Machine-learning estimates, not calculations

Compound	Functional	Remark	Interfacial work of separation [J/m^2]
monoclinic MoO2(100) on 1:2 ordered perovskite Ba3MgNb2O9(0001)	ML-estimated r²SCAN+rVV10	this method failed a lab check: work of separation	1.42
L12 CuAu3(111) on hexagonal CuS(0001)	ML-estimated r²SCAN+rVV10	-	1.52
hexagonal TiB2(10-11) on hexagonal BaAgSb(11-20)	ML-estimated r²SCAN+rVV10	this method failed a lab check: work of separation	1.59
cubic ScSb(100) on orthorhombic AlO2H(100)	ML-estimated r²SCAN+rVV10	this method failed a lab check: work of separation	0.31
monoclinic Ca3V2O8(201) on tetragonal Cu2HgGeS4(103)	ML-estimated r²SCAN+rVV10	-	0.77
monoclinic AlGa3N4(010) [wurtzite (11-20)] on rhombohedral Fe2O3(01-12)	ML-estimated r²SCAN+rVV10	-	3.02
tetragonal MoSi2(110) on orthorhombic Ru5Si3(010)	ML-estimated r²SCAN+rVV10	-	4.18
orthorhombic Bi2O2S(021) on rhombohedral Sr2NBr(0001)	ML-estimated r²SCAN+rVV10	-	0.49
interface between Sr(111) and CaMoO4(112) (scheelite type)	ML-estimated r²SCAN+rVV10	this method failed a lab check: a work of adhesion's change between two substrates	1.22
hexagonal HfB2(0001) on cubic GaAs(111)B	ML-estimated r²SCAN+rVV10	this method failed a lab check: work of separation	3.66
bcc Ta(110) on hexagonal Sc2O2S(0001)	ML-estimated r²SCAN+rVV10	this method failed a lab check: work of separation	1.83
Fm-3m ThP(100) on P6/mmm HfB2(10-11)	ML-estimated r²SCAN+rVV10	-	2.15
cubic Co2MnSi(111) on rhombohedral Ba3Nb2O8(0001)	ML-estimated r²SCAN+rVV10	this method failed a lab check: work of separation	0.59
P6222 TaGe2(10-10) on F-43m GaAs(110)	ML-estimated r²SCAN+rVV10	this method failed a lab check: work of separation	1.55
interface between Pb(001) and YVO4(100) (zircon type)	ML-estimated r²SCAN+rVV10	this method failed a lab check: a work of adhesion's change between two substrates	0.39
α-Li3N(11-20) on hexagonal Sr3GaN3(0001)	ML-estimated r²SCAN+rVV10	-	1.36
marcasite-type NiSb2(101) on rhombohedral RbIO3(11-20)	ML-estimated r²SCAN+rVV10	this method failed a lab check: work of separation	0.37
fcc Pb(111) on trigonal Ti2O(0001)	ML-estimated r²SCAN+rVV10	-	2.46
D022 NbGa3(112) on fcc Pt(100)	ML-estimated r²SCAN+rVV10	-	4.34
Sr(111) on N-ended Ti3AlN(001) (antiperovskite structure)	ML-estimated r²SCAN+rVV10	this method has passed no lab check, and failed one on pairs that react	1.27
bcc W(100) on AuCu3-type TmIn3(100)	ML-estimated r²SCAN+rVV10	-	4.1
orthorhombic ZrGe2(010) on trigonal MgCl2(0001)	ML-estimated r²SCAN+rVV10	this method failed a lab check: work of separation	0.25
fcc Pd(100) on body-centered tetragonal In(110)	ML-estimated r²SCAN+rVV10	-	3.51
tetragonal Mn2Au(110) on tetragonal MgF2(101)	ML-estimated r²SCAN+rVV10	this method failed a lab check: work of separation	0.53